Machine-learning estimates, not calculations

Formula & Functional & Remark & Ideal work of separation [J/m²] \\
\hline
TiN (100) deposited on Cu$_2$HgSiTe$_4$ (110) & ML-estimated r²SCAN+rVV10 & this method failed a lab check: work of separation & 0.81 \\
Cmcm ZrSi2(001) on Im-3m Li(110) & ML-estimated r²SCAN+rVV10 & - & 1.82 \\
Ni$_3$Si (110) deposited on SrAs (10$\bar{1}$0) & ML-estimated r²SCAN+rVV10 & this method failed a lab check: work of separation & 2.63 \\
AlInP$_2$ (100) [zincblende (110)] deposited on trigonal Si$_3$N$_4$ (10$\bar{1}$0) & ML-estimated r²SCAN+rVV10 & - & 2.14 \\
Zr$_5$Te$_6$ (10$\bar{1}$0) deposited on Ti$_2$AlN (0001) & ML-estimated r²SCAN+rVV10 & - & 2.83 \\
Ti$_2$AlN (10$\bar{1}$0) deposited on SiC (110) [F$\bar{4}$3m] & ML-estimated r²SCAN+rVV10 & this method failed a lab check: work of separation & 2.48 \\
Fm-3m ScB12(100) on Fm-3m LiCl(100) & ML-estimated r²SCAN+rVV10 & this method failed a lab check: work of separation & 0.52 \\
FePd (001) deposited on CrO$_2$ (101) & ML-estimated r²SCAN+rVV10 & - & 3.36 \\
Pb(001) on TaB(111) (CrB structure) & ML-estimated r²SCAN+rVV10 & this method has passed no lab check, and failed one on pairs that react & 1.82 \\
HgPo (100) deposited on V (100) & ML-estimated r²SCAN+rVV10 & - & 2.79 \\
ZrNi$_3$ (0001) deposited on PtTe$_2$ (0001) & ML-estimated r²SCAN+rVV10 & - & 1.99 \\
CoSi$_2$ (110) deposited on AlP (100) & ML-estimated r²SCAN+rVV10 & this method failed a lab check: work of separation & 2.2 \\
Ti (10$\bar{1}$0) deposited on Nb$_2$AlC (0001) & ML-estimated r²SCAN+rVV10 & - & 4.69 \\
Pb$_2$O$_3$ (100) deposited on CaF$_2$ (110) & ML-estimated r²SCAN+rVV10 & - & 1.05 \\
W$_5$Si$_3$ (100) deposited on SrPd$_5$ (11$\bar{2}$1) & ML-estimated r²SCAN+rVV10 & - & 3.42 \\
Pnma NaMgF3(001) on Pnma GdAlO3(001) & ML-estimated r²SCAN+rVV10 & - & 2.39 \\